Estimates from a network trained on simulations for possibly hypothetical materials:

Y8O8BrCl3F4 (space group P1) | ML-r2SCAN+rVV10 | Young modulus: 111 GPa
KYHf2Te2O12 (space group P-3) | ML-r2SCAN | Young modulus: 84 GPa